Estimates, from a fitted model

# ML-estimated bandgap [electron volts]; ML-estimated thermal conductivity [W/(cm K)]
Rb$_{10}$Zn$_{4}$Ge$_{4}$S$_{17}$ = 3.30 0.0096
NaFeSe2O6 = 2.57 0.0239
Rb$_{2}$SiSe$_{4}$ = 2.27 0.0065
ZnW0.8Mo0.2O4 = 3.39 0.0235
S2.8Mo0.2N2O2 = 2.04 0.0279
Eu$_{2}$Te$_{2}$S$_{2}$O$_{13}$ = 2.71 0.0251
Zn0.89Se0.55In0.45P0.11 = 1.31 0.0130
Hg$_{4}$In$_{5}$RbS$_{12}$ = 2.06 0.0087
Zn0.1Be2.9N2 = 3.88 0.205
HoPdSb = 0.21 0.0268
HgP$_{4}$Cl$_{2}$O$_{6}$ = 4.59 0.0162
GeS$_{1.94}$Se$_{0.06}$ = 3.30 0.0336
cubic CdSe$_{0.05}$Te$_{0.95}$ [F-43m, no. 216] = 1.46 0.0316
Hg$_{3}$PSe$_{4}$Br = 2.25 0.00395
Ba$_{5}$WSe$_{4}$S$_{3}$ = 1.31 0.0086
GeTe$_{0.2}$Se$_{0.8}$ = 0.75 0.0087
SrYClO$_{2}$ = 5.61 0.0351
La2ZrSe3.75S1.25 = 1.30 0.0114
Ni0.25Cu0.75F2 = 3.79 0.0308
K$_{3}$Ti$_{2}$AsSe$_{11}$ = 1.36 0.0073
Sm$_{2}$GeS$_{5}$ = 2.34 0.0137
N$_{0.3}$O$_{0.7}$ = 3.25 0.0323
tetragonal MgBi$_{2}$Se$_{6}$ [P4$_{2}$/mnm, no. 136] = 0.66 0.0097
KSc4Nb3O12 = 2.08 0.0276
KFe$_{2}$F$_{5}$ = 4.57 0.0221
Pr$_{0.03}$Ir$_{5.97}$In$_{32}$S$_{21}$ = 1.47 0.0177
Al$_{2}$Si$_{0.75}$Se$_{0.25}$O$_{5}$ = 7.19 0.060
Fe$_{3}$Ga$_{0.9}$Y$_{0.1}$O$_{6}$ = 2.21 0.069
Mg$_{4}$Al$_{6}$SO$_{12}$ = 6.29 0.080
MnP$_{3}$RuPt = 0.44 0.0443
Nd$_{4}$Fe(SbSe$_{5}$)$_{2}$ = 0.68 0.0069
LiZnP$_{0.5}$N$_{0.5}$O$_{4}$ = 4.75 0.0156